These calculated values have been blurred a little, so none is exact

| Formula | Symmetry | System | Method | Transition level above valence band (-1/-2) [eV] |
|---|---|---|---|---|
| monoclinic HfO2 | P21/c | Lu on Hf's site next to Nb on Hf's site | approximate hybrid DFT (HSE06) | 4.29 |